Machine-learning estimates for possibly hypothetical materials (not first-principles results)

ML-r2SCAN+rVV10 run on LaInO3(100) (Pnma) covered by Ni(111) (Fm-3m) (remark: this method failed a lab check) finished: W_sep = 1.80 J/m²
ML-r2SCAN+rVV10 run on I-42d CuBSe2(103) on R-3m KLaO2(10-14) (remark: this method failed a lab check) finished: W_sep = 0.57 J/m²
ML-r2SCAN+rVV10 run on Ca3SbN(100) (Pm-3m) covered by FeP2(101) (Pnnm) (remark: this method failed a lab check) finished: W_sep = 1.76 J/m²
ML-r2SCAN+rVV10 run on La2Zr2O7(110) (Fd-3m) covered by CaF2(111) (Fm-3m) (remark: this method failed a lab check) finished: W_sep = 0.70 J/m²
ML-r2SCAN+rVV10 run on F-43m GaP(110) on P-3m1 SnSe2(0001) (remark: this method failed a lab check) finished: W_sep = 0.28 J/m²
ML-r2SCAN+rVV10 run on Pm-3m TmTl(100) on Ibam SiSe2(010) (remark: this method failed a lab check) finished: W_sep = 2.72 J/m²
ML-r2SCAN+rVV10 run on P63mc ZnO(10-10) on I4/mmm Rb2HgO2(001) (remark: this method failed a lab check) finished: W_sep = 0.76 J/m²
ML-r2SCAN+rVV10 run on AlP(110) (F-43m) covered by Mo2C(010) (Pbcn) (remark: this method failed a lab check) finished: W_sep = 2.80 J/m²
ML-r2SCAN+rVV10 run on Im-3m Li(110) on Pm-3m YPt3(100) (remark: this method failed a lab check) finished: W_sep = 3.41 J/m²
ML-r2SCAN+rVV10 run on Fm-3m Pb(110) on Pnma TiSi(001) (remark: this method failed a lab check) finished: W_sep = 1.46 J/m²
ML-r2SCAN+rVV10 run on Cu(111) (Fm-3m) covered by Ar(110) (Fm-3m) (remark: this method failed a lab check) finished: W_sep = 0.27 J/m²
ML-r2SCAN+rVV10 run on I4/mmm ZrH2(101) on Fd-3m Ca2Nb2O7(110) (remark: this method failed a lab check) finished: W_sep = 0.90 J/m²
ML-r2SCAN+rVV10 run on K2SO4(010) (Pnma) covered by Y4C5(010) (Pbam) (remark: this method failed a lab check) finished: W_sep = 0.78 J/m²
ML-r2SCAN+rVV10 run on GeTe(11-20) (R3m) covered by KH(100) (Fm-3m) (remark: this method failed a lab check) finished: W_sep = 0.30 J/m²
ML-r2SCAN+rVV10 run on Cu3VS4(110) (P-43m) covered by HfO2(111) (Fm-3m) (remark: this method failed a lab check) finished: W_sep = 0.74 J/m²
ML-r2SCAN+rVV10 run on LaCu2(10-11) (P6/mmm) covered by Nb(110) (Im-3m) (remark: this method failed a lab check) finished: W_sep = 2.91 J/m²
ML-r2SCAN+rVV10 run on I4/mcm Zr2Ni(101) on C2221 Y3TaO7(010) (remark: this method failed a lab check) finished: W_sep = 1.91 J/m²
ML-r2SCAN+rVV10 run on Mo3Si(111) (Pm-3n) covered by V2GaC(0001) (P63/mmc) (remark: this method failed a lab check) finished: W_sep = 5.10 J/m²
ML-r2SCAN+rVV10 run on Pm-3m HoTl(111) on P21/c Ba2TiO4(10-1) (remark: this method failed a lab check) finished: W_sep = 1.54 J/m²
ML-r2SCAN+rVV10 run on CrN(100) (Fm-3m) covered by Co2Al9(101) (P21/c) (remark: this method failed a lab check) finished: W_sep = 2.36 J/m²
ML-r2SCAN+rVV10 run on I41/amd LuVO4(100) on Fm-3m Cs2ZrCl6(110), fit 2 (remark: this method failed a lab check) finished: W_sep = 0.49 J/m²
ML-r2SCAN+rVV10 run on Cu3PSe4(010) (Pmn21) covered by NaCl(110) (Fm-3m) (remark: this method failed a lab check) finished: W_sep = 0.36 J/m²
ML-r2SCAN+rVV10 run on YN(100) (Fm-3m) covered by LuMg(110) (Pm-3m) (remark: this method failed a lab check) finished: W_sep = 1.61 J/m²
ML-r2SCAN+rVV10 run on RbLuS2(0001) (R-3m) covered by Pd(111) (Fm-3m) (remark: this method failed a lab check) finished: W_sep = 0.54 J/m²